Machine-learning estimates, not calculations

| Formula | System | Theory | Remark | Transition level above valence band (+1/0) [eV] |
|---|---|---|---|---|
| gallium nitride | complex formed by a substitutional nickel impurity at the gallium site and a substitutional indium impurity at the gallium site | ML-estimated HSE06 hybrid DFT | shallow levels aren't counted | 0.16 |